Values estimated by a neural network (not first-principles results)

At the ML-r2SCAN level, SbIrAl4 (Pmma) shows a R at the reflectance dip of 50 %.

According to ML-r2SCAN+U, Li₆V₇Cr₉Tc₇O₄₉ (P3̄1c, No. 163) has a d ln μ/d ln V of the magnetic moment μ of 0.4.

At the ML-r2SCAN level, Y₂Nb₁₅Bi₅O₃₃ (P4/m, No. 83) shows a product of resistivity and mean free path of 77 ×10⁻¹⁶ Ω m².

At the ML-r2SCAN level, SrScAlGa₂ (I4̄m2, No. 119) (remark: probably metallic, and in good metals electrons carry most of the heat) shows a minimum lattice thermal conductivity κ_min of 0.77 W/mK.

At the ML-r2SCAN level, MnTaCS (P6̄m2, No. 187) shows a second-order elastic constant C12 of 98 GPa.

According to ML-r2SCAN, W₃MoB₄ (Imm2, No. 44) has a CIE 1976 lightness of 81.

According to ML-r2SCAN, Zr₂Se(PSe₄)₂ (P3̄, No. 147) (calculated at 300 K) has a 50% thermal conductivity accumulation frequency of 27 1/cm.

At the ML-r2SCAN level, Gd3Sc5O12 (I-43m) shows a vibrational free energy at 100 K of 62 meV per atom.

At the ML-r2SCAN level, Ag₂InF₆ (P2₁/c, No. 14) shows a max. plasma freq. of 0.7 eV.

According to ML-r2SCAN, a (0 0 1)-oriented MgPo₂O₅ surface (Pbcn, No. 60) has a directionally averaged tensile surface stress of 0.5 N/m.

According to ML-r2SCAN, Ti₂ReSi (Ama2, No. 40) has a g(E_F) of 0.8 per eV per atom.

At the ML-r2SCAN level, Pb₃FeCr₈O₁₆ (Cm, No. 8) shows a Θ_CW of -148 K.